ML estimates (not calculations)

With an ML model of a dielectric-dependent hybrid + spin-orbit coupling, we obtain for the YScO₃–KTa₀.₇₅Nb₀.₂₅O₃ heterointerface on CaZrO₃(001) (remark: this method failed a lab check) an electron barrier from the first layer into the second of -3.09 eV.
With an ML model of a dielectric-dependent hybrid + spin-orbit coupling, we obtain for the KNbO₃–LaGa₀.₇₅Sc₀.₂₅O₃ heterointerface on Ba₀.₅Pb₀.₅TiO₃(001) (remark: this method failed a lab check) an electron barrier from the first layer into the second of 3.44 eV.
Calculations on the SrGeO₃–BiScO₃ heterointerface on KTaO₃(001) with an ML model of a dielectric-dependent hybrid + spin-orbit coupling (remark: this method failed a lab check) yield an electron barrier from the first layer into the second of 2.18 eV.
Calculations on Ca0.5Pb0.5HfO3/BiScO3 on LaInO3(001) with an ML model of a dielectric-dependent hybrid + spin-orbit coupling (remark: this method failed a lab check) yield an electron barrier from the first layer into the second of -1.30 eV.
With an ML model of a dielectric-dependent hybrid + spin-orbit coupling, we obtain for the SrHfO₃–BiInO₃ heterointerface on LaScO₃(001) (remark: this method failed a lab check) an electron barrier from the first layer into the second of -1.68 eV.
Calculations on the PbZrO₃–KNbO₃ heterointerface on PbZr₀.₅Ti₀.₅O₃(001) with an ML model of a dielectric-dependent hybrid + spin-orbit coupling (remark: this method failed a lab check) yield an electron barrier from the first layer into the second of -1.30 eV.
Calculations on PbZr0.75Sn0.25O3/PbSnO3 on NdScO3(001) with an ML model of a dielectric-dependent hybrid + spin-orbit coupling (remark: this method failed a lab check) yield an electron barrier from the first layer into the second of -0.42 eV.
With an ML model of a dielectric-dependent hybrid + spin-orbit coupling, we obtain for the BiGaO₃–NaSbO₃ heterointerface on BaSn₀.₅Ti₀.₅O₃(001) (remark: this method failed a lab check) an electron barrier from the first layer into the second of -1.71 eV.
With an ML model of a dielectric-dependent hybrid + spin-orbit coupling, we obtain for the La₀.₅Bi₀.₅InO₃–LaLuO₃ heterointerface on PrScO₃(001) (remark: this method failed a lab check) an electron barrier from the first layer into the second of 2.32 eV.
Calculations on PbTiO3/LaScO3 on CaHf0.5Sn0.5O3(001) with an ML model of a dielectric-dependent hybrid + spin-orbit coupling (remark: this method failed a lab check) yield an electron barrier from the first layer into the second of 2.81 eV.
Calculations on β-Ga2O3/β-AlGaO3 on β-Al0.25In0.25Ga1.5O3(−201) with an ML model of a dielectric-dependent hybrid + spin-orbit coupling (remark: this method failed a lab check) yield an electron barrier from the first layer into the second of 0.82 eV.
With an ML model of a dielectric-dependent hybrid + spin-orbit coupling, we obtain for the BaZr₀.₂₅Ge₀.₇₅O₃–Ba₀.₅Pb₀.₅Zr₀.₇₅Ge₀.₂₅O₃ heterointerface on Sr₀.₅Pb₀.₅TiO₃(001) (remark: this method failed a lab check) an electron barrier from the first layer into the second of 1.09 eV.
With an ML model of a dielectric-dependent hybrid + spin-orbit coupling, we obtain for PbHf0.25Ge0.75O3/NaNbO3 on PbTiO3(001) (remark: this method failed a lab check) an electron barrier from the first layer into the second of -0.54 eV.
With an ML model of a dielectric-dependent hybrid + spin-orbit coupling, we obtain for the LaLuO₃–Ba₀.₅Pb₀.₅ZrO₃ heterointerface on BaTiO₃(001) (remark: this method failed a lab check) an electron barrier from the first layer into the second of -2.48 eV.
Calculations on Ba0.5Pb0.5SnO3/LaAl0.5In0.5O3 on Ba0.5Sr0.5HfO3(001) with an ML model of a dielectric-dependent hybrid + spin-orbit coupling (remark: this method failed a lab check) yield an electron barrier from the first layer into the second of 2.96 eV.
Calculations on the β-AlGaO₃–β-Al₀.₅In₀.₂₅Ga₁.₂₅O₃ heterointerface on β-Al₁.₅In₀.₅O₃(001) with an ML model of a dielectric-dependent hybrid + spin-orbit coupling (remark: this method failed a lab check) yield an electron barrier from the first layer into the second of -0.71 eV.
With an ML model of a dielectric-dependent hybrid + spin-orbit coupling, we obtain for LaSc0.5Lu0.5O3/Sr0.5Pb0.5SnO3 on SrZrO3(001) (remark: this method failed a lab check) an electron barrier from the first layer into the second of -3.07 eV.
Calculations on the K₀.₅Ag₀.₅NbO₃–LaScO₃ heterointerface on PbZr₀.₅Ti₀.₅O₃(001) with an ML model of a dielectric-dependent hybrid + spin-orbit coupling (remark: this method failed a lab check) yield an electron barrier from the first layer into the second of 3.10 eV.
Calculations on the Sr₀.₅Pb₀.₅Ti₀.₇₅Ge₀.₂₅O₃–LaScO₃ heterointerface on KTaO₃(001) with an ML model of a dielectric-dependent hybrid + spin-orbit coupling (remark: this method failed a lab check) yield an electron barrier from the first layer into the second of 2.60 eV.
With an ML model of a dielectric-dependent hybrid + spin-orbit coupling, we obtain for the β-Ga₂O₃–β-(Al₀.₆₂₅Ga₀.₃₇₅)₂O₃ heterointerface on β-Ga₂O₃(001) (remark: this method failed a lab check) an electron barrier from the first layer into the second of 1.09 eV.
With an ML model of a dielectric-dependent hybrid + spin-orbit coupling, we obtain for the CaSn₀.₅Ti₀.₅O₃–AgNbO₃ heterointerface on BaGeO₃(001) (remark: this method failed a lab check) an electron barrier from the first layer into the second of -1.71 eV.
Calculations on the BaTiO₃–La₀.₅Bi₀.₅LuO₃ heterointerface on KNbO₃(001) with an ML model of a dielectric-dependent hybrid + spin-orbit coupling (remark: this method failed a lab check) yield an electron barrier from the first layer into the second of 1.61 eV.
With an ML model of a dielectric-dependent hybrid + spin-orbit coupling, we obtain for the Sr₀.₅Ca₀.₅TiO₃–KTaO₃ heterointerface on BaTiO₃(001) (remark: this method failed a lab check) an electron barrier from the first layer into the second of -0.11 eV.
With an ML model of a dielectric-dependent hybrid + spin-orbit coupling, we obtain for the Sr₀.₅Pb₀.₅HfO₃–SrHf₀.₇₅Sn₀.₂₅O₃ heterointerface on BaHf₀.₂₅Ti₀.₇₅O₃(001) (remark: this method failed a lab check) an electron barrier from the first layer into the second of 1.27 eV.
With an ML model of a dielectric-dependent hybrid + spin-orbit coupling, we obtain for the β-(Al₀.₆₂₅Ga₀.₃₇₅)₂O₃–β-(Al₀.₇₅Ga₀.₂₅)₂O₃ heterointerface on β-Ga₂O₃(001) (remark: this method failed a lab check) an electron barrier from the first layer into the second of 0.16 eV.
With an ML model of a dielectric-dependent hybrid + spin-orbit coupling, we obtain for the β-AlGaO₃–β-Ga₂O₃ heterointerface on β-Al₀.₂₅Ga₁.₇₅O₃(001) (remark: this method failed a lab check) an electron barrier from the first layer into the second of -0.93 eV.
With an ML model of a dielectric-dependent hybrid + spin-orbit coupling, we obtain for the BaZr₀.₅Ti₀.₅O₃–PbHf₀.₂₅Sn₀.₇₅O₃ heterointerface on BaSn₀.₅Ge₀.₅O₃(001) (remark: this method failed a lab check) an electron barrier from the first layer into the second of 0.00 eV.
With an ML model of a dielectric-dependent hybrid + spin-orbit coupling, we obtain for the LaScO₃–PbZr₀.₇₅Sn₀.₂₅O₃ heterointerface on LaScO₃(001) (remark: this method failed a lab check) an electron barrier from the first layer into the second of -2.21 eV.
Calculations on the KTaO₃–Ba₀.₅Pb₀.₅SnO₃ heterointerface on NaTa₀.₂₅Nb₀.₇₅O₃(001) with an ML model of a dielectric-dependent hybrid + spin-orbit coupling (remark: this method failed a lab check) yield an electron barrier from the first layer into the second of -0.17 eV.
Calculations on the β-Al₀.₂₅In₀.₂₅Ga₁.₅O₃–β-(Al₀.₃₇₅Ga₀.₆₂₅)₂O₃ heterointerface on β-Al₁.₅In₀.₅O₃(001) with an ML model of a dielectric-dependent hybrid + spin-orbit coupling (remark: this method failed a lab check) yield an electron barrier from the first layer into the second of 0.62 eV.
Calculations on the β-Ga₂O₃–β-AlIn₀.₂₅Ga₀.₇₅O₃ heterointerface on β-Al₀.₇₅In₀.₅Ga₀.₇₅O₃(010) with an ML model of a dielectric-dependent hybrid + spin-orbit coupling (remark: this method failed a lab check) yield an electron barrier from the first layer into the second of 0.62 eV.
With an ML model of a dielectric-dependent hybrid + spin-orbit coupling, we obtain for the Sr₀.₅Pb₀.₅SnO₃–CaHfO₃ heterointerface on KTaO₃(001) (remark: this method failed a lab check) an electron barrier from the first layer into the second of 2.42 eV.